Machine-learning estimates for materials that may not exist:

Calculations on Sr–Al–Hf–O glass (18.1 at.% Sr, 16 at.% Al, 8 at.% Hf and 58 at.% O) with ML-r2SCAN+rVV10 (remark: a learned potential made the glass) yield a formation energy E_f of -3.36 eV atom⁻¹. Calculations on K4Nd3YF16 (space group P63mc) with ML-r2SCAN+U and HSE06 yield a static dielectric constant κ of 8.1. With ML-r2SCAN, we obtain for the (121) surface of Mg8ZnRh8O3 (space group Pm) an E_vac − EF of 4.06 eV. With ML-r2SCAN, we obtain for Mg3Ti2O7 (space group Cmc21) an average LTC at 300 K excluding isotope scattering, from r2SCAN Boltzmann transport calculations of 3.8 W/(m K). With ML-r2SCAN, we obtain for La₃TaO₇(023) (space group Cmcm, no. 63) (from the bulk band edges) an IP of 5.99 eV. With ML-r2SCAN, we obtain for the neutral Co vacancy (V(Co)) in EuCoO₃ (space group R3̄c, no. 167) (at the Co-rich extreme) an E_f of 4.58 eV. Calculations on V₄Zn₃Fe₂O₁₂ (space group P1̄, no. 2) with ML-HSE06 yield a predicted Eg of 2.13 eV. With ML-r2SCAN, we obtain for PbSn₃(111) (space group P4̄m2, no. 115) an E_vac − EF of 4.21 eV. Calculations on Li₈SnSi₆O₁₈ (space group R3̄m, no. 166) with ML-HSE06 yield an electronic dielectric constant of 2.81. Calculations on the Ni(100) [Fm3̄m]/Rh₂S₃(001) [Pbcn] interface with ML-r2SCAN+rVV10 (remark: this method failed a lab check) yield a work of separation of 3.05 J m-2. Calculations on HfC on GaN(0001) with ML-r2SCAN with HSE06 band edges (remark: this method failed a lab check) yield an electron barrier height of 1.28 eV. Calculations on AgYHfS₄ (space group P2/m, no. 10) with ML-r2SCAN yield a CBM effective mass of 0.57 m0. Calculations on Al–Ti–B–O glass (14.3 at.% Al, 12 at.% Ti, 11.3 at.% B and 62.4 at.% O) with ML-r2SCAN+rVV10 (remark: a learned potential made the glass) yield a formation energy E_f of -3.02 eV atom⁻¹. Calculations on Na₂Zn₃Ag₄Br₁₂(001) (space group P2₁, no. 4) with ML-r2SCAN yield an IP of 6.67 eV. With ML-r2SCAN+rVV10 with HSE06 band edges, we obtain for CsS(010) [Immm] grown on MoS₂(0001) [P6₃/mmc], fit 2 a barrier height for holes going from CsS to MoS₂ of 0.74 eV. With an ML model of the study of adsorption in HSE06+D4 (starting from r2SCAN+rVV10's structures), we obtain for MgBeS₂(112) (space group P4̄m2, no. 115) an E_ads(O) from HSE06+D4 of 1.23 eV.